Note: every value here is a machine-learned estimate of the named method's result; none was calculated or measured. Some random noise has been added.

[ML-r²SCAN] The relaxed work of separation (impurity left on the energetically preferred surface) for Be(0001) on Ti-terminated TiB₂(0001) with Cl at a dose of 6.3e14 cm^-2 where the two meet (remark: not checked against measurements) is about 0.07 J/m^2.
Going by ML-r²SCAN, the relaxed work of separation (impurity left on the energetically preferred surface) for BaO-terminated BaTiO₃(001) covered first with O at 0.20 monolayer coverage and then with Fe(110) (remark: not checked against measurements) should be 0.2 J/m^2.
The ML-r²SCAN data give the impurity-modified work of separation for Au(111) on zinc blende-type SiC(110) with B at 0.62 monolayer coverage where the two meet (remark: not checked against measurements) as about 2.8 J/m^2.
ML-r²SCAN+rVV10 predicts the relaxed separation work for the Cr(110)/YSi(111) stack with an amount of O equivalent to 1/3 ML between the layers (remark: this method has passed no lab check, and failed one on pairs that react) to be 2.2 J/m^2.
For Au(111) on LiNbO₃(112̄0) with Cl at a coverage of 1/3 ML where the two meet (remark: this method failed a lab check: a work of adhesion's change between two substrates), the film-substrate work of separation (including relaxation, with the impurity remaining on the surface where it is more stable) expected from ML-r²SCAN+rVV10 is 0.7 J/m^2.
The short answer is that the ML-r²SCAN+rVV10 work of separation (relaxed, with the impurity staying on whichever surface gives the lower energy) for TiN(001) in contact with Ti-terminated Ti₃AlC₂(0001) across an interface containing 2.1e14 atoms/cm² of B (remark: this method has passed no lab check, and failed one on pairs that react) is about 3.2 J/m^2.
Going by ML-r²SCAN+rVV10, the work of adhesion (energy per area to part the interface into relaxed surfaces, leaving the impurity where the energy is lower) for CuAu(101) bonded to LiF(001) with 12.7 atoms/nm² of Mn in between (remark: this method failed a lab check: a work of adhesion's change between two substrates) should be 1.00 J/m^2.
If you need the film-substrate work of separation (including relaxation, with the impurity remaining on the surface where it is more stable) for Ru(0001) on B-terminated VB₂(0001) with O at an areal density of 9.3 nm^-2 where the two meet (remark: not checked against measurements), ML-r²SCAN gives about 0.87 J/m^2.
In ML-r²SCAN, the work of separation associated with TaN-terminated Ta₂N(1̄21̄1) covered first with C at 2/3 monolayer coverage and then with Cu(001) (remark: not checked against measurements) is 1.3 J/m^2.
Modelling RuAl(110) bonded to Sr-terminated SrHfO₃(101) with 2/3 ML of Cl in between (remark: not checked against measurements) with ML-r²SCAN, one finds that the relaxed work of adhesion is 0.5 J/m^2.
In this work, the interfacial work of separation for the Sn(100)/NbC(001) junction incorporating 1.1e15 atoms/cm² of H (remark: this method has passed no lab check, and failed one on pairs that react) at the ML-r²SCAN+rVV10 level is 0.7 J/m^2.
In the case of the Ba(110)/B-terminated VB₂(0001) interface with S at an areal density of 4.0 nm^-2 (remark: this method has passed no lab check, and failed one on pairs that react), the work of separation from ML-r²SCAN+rVV10 is 2.9 J/m^2.
System: the Y(0001)-on-Mo-terminated Mo₂B(001) interface carrying 1.2e15 S atoms per square centimetre (remark: not checked against measurements); functional: ML-r²SCAN; relaxed work of separation (impurity left on the energetically preferred surface): about 1.4 J/m^2.
Next is the Zn(0001)-on-W₂C(101) interface carrying 3/4 ML of O (remark: not checked against measurements), where ML-r²SCAN puts the work of adhesion (energy per area to part the interface into relaxed surfaces, leaving the impurity where the energy is lower) at about 0.6 J/m^2.
The short answer is that the ML-r²SCAN relaxed separation work for the Cu(001)/Mo₂N(001) stack with Al at 6.7 atoms per nm² between the layers (remark: not checked against measurements) is 2.45 J/m^2.
When the Pd(111)-on-MoB₂(101̄4) interface carrying O at an areal density of 8.6 nm^-2 (remark: this method has passed no lab check, and failed one on pairs that react) is treated with ML-r²SCAN+rVV10, the work of adhesion (energy per area to part the interface into relaxed surfaces, leaving the impurity where the energy is lower) is about 1.29 J/m^2.
For Cu(001) deposited over 1.1e15 O atoms per square centimetre on Mo₂N(001) (remark: this method has passed no lab check, and failed one on pairs that react), we find the ML-r²SCAN+rVV10 work of separation to be 2.07 J/m^2.
In the ML-r²SCAN description of the Sn(100)/W-terminated WC(0001) interface with S at 1/2 monolayer coverage (remark: not checked against measurements), the work of separation after relaxation is 0.63 J/m^2.
